Estimates, from a fitted model

Columns: ML-estimated bulk modulus B [GPa]; ML-estimated shear modulus [gigapascals]
Al0.3Ga0.7Te (C2/m) is 28.8 14.3
Ir1 Nd1 Sn1 is 119 45.2
TmRh4Au is 193 71
Ba1 S6 V2 is 33.3 14.9
Cd2 Ge1 is 59 25.9
Co1 Mo1 Ta1 is 257 96
La2 Mg1 O4 is 128 74
orthorhombic CaNd0.97Sm0.03Pd2S6.04 (Pnma, No. 62) is 72 28.9
H3 V1 is 111 64
MgZr3Rh4 is 156 49.2
InGa4GeH9C7 is 18.0 11.6
Pr1 S10 V1 Y4 is 73 34.7
Ba0.84La0.16FeO2.833 is 133 67
tetragonal Ta4CoSi0.5Al0.5 (P4/mcc, No. 124) is 223 109
Au3 Co2 Li1 O6 is 143 51
Ba1 Fe6 is 79 40.4